# Learned estimates of DFT results for real and hypothetical materials (not calculations)

| Crystal | Space group | Theory | E_form [eV per atom] |
|---|---|---|---|
| Pd3Ag6ScMg | Cmmm | ML-DFT-r2SCAN | -0.3 |
| BeSbCl7 | Fddd | ML-r2SCAN+rVV10 | -1.2 |
| Sn4Te3Pb3Se3S2 | P4/nmm | ML-r2SCAN+rVV10 | -0.5 |
| Zr5SrSe6 | C2/m | ML-r2SCAN+rVV10 | -1.5 |
| C36H30Te4 | P-1 | ML-r2SCAN+rVV10 | 0.1 |
| Ni3Cu3Al12Ge5 | Pm | ML-DFT-r2SCAN | -0.2 |
| Hf2CaO5 | Cmmm | ML-DFT-r2SCAN | -3.6 |
| Ir5Co | P3m1 | ML-DFT-r2SCAN | 0.1 |
| ZnAgF4 | P21/c | ML-DFT-r2SCAN | -1.9 |
| CoMgS2 | R3m | ML-r2SCAN+rVV10 | -1.0 |
| Al13Tm4 | Im-3m | ML-DFT-r2SCAN | -0.4 |
| Sr2CoSi3Pt3 | Cmmm | ML-DFT-r2SCAN | -0.8 |
| In2Fe3Ca | P1 | ML-DFT-r2SCAN | 0.0 |
| Al3V3Ti2 | Pmmm | ML-DFT-r2SCAN | -0.3 |
| TaCrO4 | P21/c | ML-r2SCAN+U | -2.9 |
| Sb3S7 | P1 | ML-r2SCAN+rVV10 | -0.2 |